Surrogate-model predictions

At the surrogate r²SCAN+rVV10 level, P63/mmc Sr(0001) on Pm-3m ZrIr3(111) shows a work of separation per unit area of 2.5 J/m². According to surrogate r²SCAN+rVV10, Cu(001) on Mo-ended Mo2B(001) (CuAl2 structure) (remark: this method has passed no lab check, and failed one on pairs that react) has an interface separation energy of 3.9 J/m². According to surrogate r²SCAN+rVV10, Fm-3m ZrC(100) on Pm-3m SrTiO3(110) (remark: this method failed a lab check: work of separation) has a work of separation per unit area of 1.4 J/m². According to surrogate r²SCAN+rVV10, CsCl-type VTc(110) deposited on cubic LiI(100) (remark: this method failed a lab check: work of separation) has a work of separation per unit area of 0.7 J/m². According to surrogate r²SCAN+rVV10, rhombohedral Bi2Se3(0001) deposited on orthorhombic K2S3(110) has a work of separation per unit area of 0.2 J/m². At the surrogate r²SCAN+rVV10 level, monoclinic SrAl4O7(110) deposited on orthorhombic Sr2PdO3(001) shows a work of separation per unit area of 1.5 J/m². According to surrogate r²SCAN+rVV10, L21 Co2MnGe(110) deposited on 2H delafossite AgAlO2(10-10) (remark: this method failed a lab check: work of separation) has a work of separation per unit area of 1.5 J/m². According to surrogate r²SCAN+rVV10, Fm-3m Pb(100) on P63mc GaN(10-10) (remark: this method failed a lab check: work of separation) has a work of separation per unit area of 0.9 J/m². According to surrogate r²SCAN+rVV10, hexagonal CuScO2(11-20) deposited on rhombohedral SrCN2(01-12) has a work of separation per unit area of 1.2 J/m². According to surrogate r²SCAN+rVV10, Pnma TiB(101) on Pm-3m MgPd(110) has a work of separation per unit area of 2.9 J/m². According to surrogate r²SCAN+rVV10, rhombohedral Ga2O3(0001) deposited on hexagonal SrAgP(0001) has a work of separation per unit area of 1.6 J/m². According to surrogate r²SCAN+rVV10, cubic LiCl(100) deposited on orthorhombic Y3TaO7(010) has a work of separation per unit area of 0.7 J/m². According to surrogate r²SCAN+rVV10, hexagonal PdTe(0001) deposited on D88 Ti5Si3(10-11) has a work of separation per unit area of 3.6 J/m².